Machine-learning estimates for known or invented materials (not calculations):

crystal & space group & method & C$_{66}$ [GPa] \\
\hline
tetragonal ordered Ta$_{4.5}$Nb$_{1.5}$V$_{12}$Ga$_4$W & P4/mmm, tetragonal & ML-r2SCAN meta-GGA & 71.0 \\
monoclinic MgSb$_2$POsO$_{10}$ & C2/c, monoclinic & ML-r2SCAN meta-GGA & 46.3 \\
tetragonal Y$_{12}$ScTe$_8$Ir$_2$ & I4/mmm, tetragonal & ML-r2SCAN+rVV10 & 49.2 \\
orthorhombic InAg$_5$Sc$_6$ & Cmmm, orthorhombic & ML-r2SCAN meta-GGA & 20.5 \\
monoclinic Lu$_2$Y$_4$Rb$_6$O$_9$F$_6$ & C2/m, monoclinic & ML-r2SCAN meta-GGA & 49.5 \\
Cr5Fe15Si9Ge3 & Cmmm & ML-r2SCAN meta-GGA & 119.3 \\
tetragonal IrPd$_2$Sc$_3$ & P4/mmm, tetragonal & ML-r2SCAN meta-GGA & 51.4 \\
monoclinic Pd$_8$CrMo$_2$ & C2/m, monoclinic & ML-r2SCAN meta-GGA & 97.0 \\
orthorhombic Pt$_2$Y$_3$Ca & Pmc2$_1$, orthorhombic & ML-r2SCAN meta-GGA & 25.1 \\
monoclinic NiTlNa$_3$SeO$_6$ & C2, monoclinic & ML-r2SCAN+U & 40.5 \\
Sr2Mn2Ge2N & C2/m & ML-r2SCAN meta-GGA & 43.4 \\
orthorhombic Ni$_5$Cu$_2$AlMg$_6$ & Immm, orthorhombic & ML-r2SCAN meta-GGA & 60.7 \\
tetragonal Mo$_3$Cu$_3$FeZr$_{16}$ & P$\bar{4}$m2, tetragonal & ML-r2SCAN meta-GGA & 34.3 \\
orthorhombic AgScSrSe$_2$S & Cmcm, orthorhombic & ML-r2SCAN meta-GGA & 36.3 \\
triclinic V$_5$MgCaC$_2$O$_{14}$ & P$\bar{1}$, triclinic & ML-r2SCAN+U & 51.4 \\
tetragonal Ag$_3$PtY$_4$ & P4/mmm, tetragonal & ML-r2SCAN meta-GGA & 33.1 \\